Estimates for ideal, clean interfaces

compound & functional & remark & ideal work of separation [J/m^2] \\
\hline
Pnma TiSi(110) on I-42d CuAlS2(110) & ML-predicted r2SCAN+rVV10 & this method failed a lab check: work of separation & 1.3 \\